Surrogate-model predictions

When Fd-3m PrPt2(111) on P42/mnm MoO2(101) is calculated with estimated r2SCAN+rVV10, the ideal work of separation (W_sep) is 3.27 J/m2.
When P63/mmc Nb2AlC(10-10) on Im-3m Fe(110) is calculated with estimated r2SCAN+rVV10, the ideal work of separation (W_sep) is 2.72 J/m2.
We ran estimated r2SCAN+rVV10 on an Al(110) [Fm-3m]/BaMgF4(010) [Cmc21] stack (remark: this method failed a lab check: work of separation) and found that its ideal work of separation (W_sep) is 0.45 J/m2.
We ran estimated r2SCAN+rVV10 on a WB(001) [I41/amd]/PbS(110) [Fm-3m] stack (remark: this method failed a lab check: work of separation) and found that its ideal work of separation (W_sep) is 1.22 J/m2.
When P4/nmm WO3(001) on F-43m ZrCoBi(100) is calculated with estimated r2SCAN+rVV10, the ideal work of separation (W_sep) is 1.48 J/m2.
We ran estimated r2SCAN+rVV10 on Fm-3m Ag(100) on P63/mcm Sc5Si3(0001) and found that its ideal work of separation (W_sep) is 2.3 J/m2.
We ran estimated r2SCAN+rVV10 on a MoP(10-10) [P-6m2]/BP(110) [F-43m] stack (remark: this method failed a lab check: work of separation) and found that its ideal work of separation (W_sep) is 1.93 J/m2.
When Fd-3m Bi2Ru2O7(110) on Fm-3m Au(110) is calculated with estimated r2SCAN+rVV10, the ideal work of separation (W_sep) is 1.48 J/m2.
When an AlTaO4(010) [Pbcn]/BiF3(010) [Pnma] stack is calculated with estimated r2SCAN+rVV10, the ideal work of separation (W_sep) is 0.85 J/m2.
We ran estimated r2SCAN+rVV10 on Pnma SrNbO3(010) on Pm-3m TaIr3(110) and found that its ideal work of separation (W_sep) is 3.29 J/m2.
We ran estimated r2SCAN+rVV10 on a ScB12(100) [Fm-3m]/LaBi(100) [Fm-3m] stack and found that its ideal work of separation (W_sep) is 1.6 J/m2.
We ran estimated r2SCAN+rVV10 on an Y2C3(100) [I-43d]/BaH2(100) [Pnma] stack (remark: this method failed a lab check: work of separation) and found that its ideal work of separation (W_sep) is 1.36 J/m2.
When Ia-3 Y2O3(110) on Pnma GdAlO3(100) is calculated with estimated r2SCAN+rVV10, the ideal work of separation (W_sep) is 2.06 J/m2.
We ran estimated r2SCAN+rVV10 on a Ga(111) [Cmce]/HfSiO4(100) [I41/amd] stack (remark: this method failed a lab check: work of separation) and found that its ideal work of separation (W_sep) is 0.78 J/m2.
When a ScNiBi(100) [F-43m]/Ba2In2O5(100) [Ima2] stack is calculated with estimated r2SCAN+rVV10, the ideal work of separation (W_sep) is 3.2 J/m2.
When Pm-3m PdCu3(111) on P63/mmc Hf3Al3C5(0001) is calculated with estimated r2SCAN+rVV10, the ideal work of separation (W_sep) is 3.53 J/m2.
We ran estimated r2SCAN+rVV10 on a Zr(0001) [P63/mmc]/Ge2Sb2Te5(0001) [P-3m1] stack (remark: this method failed a lab check: work of separation) and found that its ideal work of separation (W_sep) is 1.97 J/m2.
When I4/mcm Ta5Si3(110) on Pmn21 Ag3PS4(010) is calculated with estimated r2SCAN+rVV10 (remark: this method failed a lab check: work of separation), the ideal work of separation (W_sep) is 2.87 J/m2.
We ran estimated r2SCAN+rVV10 on a ZrSi(010) [Cmcm]/TiGa3(112) [I4/mmm] stack and found that its ideal work of separation (W_sep) is 2.93 J/m2.
We ran estimated r2SCAN+rVV10 on a Ti3Ge(101) [I-4]/MoO2(101) [P42/mnm] stack and found that its ideal work of separation (W_sep) is 3.97 J/m2.
We ran estimated r2SCAN+rVV10 on the CuPd(110)/MoN(10−10) interface (remark: this method has passed no lab check, and failed one on pairs that react) and found that its separation work is 2.52 J/m2.
When an YAg(110) [Pm-3m]/Bi2Ru2O7(110) [Fd-3m] stack is calculated with estimated r2SCAN+rVV10, the ideal work of separation (W_sep) is 4.13 J/m2.
When Pnma Pt2Ge3(100) on Pnma LaYO3(001) is calculated with estimated r2SCAN+rVV10 (remark: this method failed a lab check: work of separation), the ideal work of separation (W_sep) is 1.54 J/m2.
When the Ni(111)/Ga-ended Ti2GaC(0001) interface is calculated with estimated r2SCAN+rVV10 (remark: this method has passed no lab check, and failed one on pairs that react), the separation work is 4.27 J/m2.